ML-r²SCAN predicts that CdP2O6 [C2/c, monoclinic] (T = 300 K) has a thermal diffusivity α (lattice only) of 0.72 mm²/s.

ML-r²SCAN gives Sr4ZrN4 [P-1] (at 300 K) a thermal diffusivity α (lattice only) of 1.56 mm²/s.